| compound | symmetry | case | method | electron affinity χ [eV] |
|---|---|---|---|---|
| FeB2 (iron diboride) | Pnma | (1 2 1) surface plane, from the bulk band edges | ML-DFT (r2SCAN) | 4.7 |
| ordered BeTe0.75Se0.25 | P-43m | (2 1 0) surface plane, from the bulk band edges | ML-r2SCAN+rVV10 | 3.4 |
| BaGe(AsO4)2 | C2/m | (11-2) surface, from the bulk band edges | ML-hybrid DFT (HSE06) | 3.8 |
| CdSiP2 (cadmium silicon phosphide) | I-42d | (1 1 0) surface plane, from the bulk band edges | ML-hybrid DFT (HSE06) | 3.8 |
| BaTa2O6 (barium metatantalate) | Pbam | (1 0 0) surface plane, from the bulk band edges | ML-hybrid DFT (HSE06) | 2.5 |
| LiYCl4 | I41/a | (101) surface, from the bulk band edges | ML-hybrid DFT (HSE06) | 2.9 |
| Au3Rb3As2 | C2/m | (0 0 1) surface plane, from the bulk band edges | ML-hybrid DFT (HSE06) | 1.4 |
| Bi4Pb7Se13 | C2/m | (4 0 1) surface plane, from the bulk band edges | ML-DFT (r2SCAN) | 4.1 |
| ordered Al0.5Ga0.5P | P-4m2 | (0 0 1) surface plane, from the bulk band edges | ML-hybrid DFT (HSE06) | 3.2 |
| CoLiNa3TeO6 | C2 | (0 0 1) surface plane, from the bulk band edges | ML-hybrid DFT (HSE06) | 0.5 |
| Ca2SiO4 (dicalcium silicate) | P21/c | (1 0 -1) surface plane, from the bulk band edges | ML-hybrid DFT (HSE06) | 0.1 |
| Sr4Bi2S | I4/mmm | (101) surface, from the bulk band edges | ML-hybrid DFT (HSE06) | 1.9 |
| CrLi4O5 | C2/c | (0 0 1) surface plane, from the bulk band edges | ML-hybrid DFT (HSE06) | 3.7 |
| NiGa2K9O8 | Pccm | (0 1 0) surface plane, from the bulk band edges | ML-hybrid DFT (HSE06) | 0.4 |
| ZrFeAsO6 | P-1 | (3 1 0) surface plane, from the bulk band edges | ML-hybrid DFT (HSE06) | 4.7 |
| Na3FeO3 | C2/m | (11-1) surface, from the bulk band edges | ML-hybrid DFT (HSE06) | 0.6 |
| CaZr4As6O24 | R-3 | (0001) surface plane, from the bulk band edges | ML-hybrid DFT (HSE06) | 2.7 |
| Sn2Ti4O9F2 | C2/m | (40-1) surface, from the bulk band edges | ML-hybrid DFT (HSE06) | 3.7 |
| FeBF5 | C2/c | (1 0 0) surface plane, from the bulk band edges | ML-hybrid DFT (HSE06) | 2.3 |
| ordered Mg0.75Hg0.25Se | P-43m | (1 0 0) surface plane, from the bulk band edges | ML-r2SCAN+rVV10 | 4.6 |
| Rb2ZnSb2Kr | C2 | (10-1) surface, from the bulk band edges | ML-hybrid DFT (HSE06) | 2.4 |
| VCaO2 | R-3m | (21-34) surface plane, from the bulk band edges | ML-hybrid DFT (HSE06) | -0.5 |
| CdZnO2 | Cm | (010) surface, from the bulk band edges | ML-hybrid DFT (HSE06) | 5.0 |
| CeBa2O4 | Pbam | (1 0 0) surface plane, from the bulk band edges | ML-DFT (r2SCAN) | 1.6 |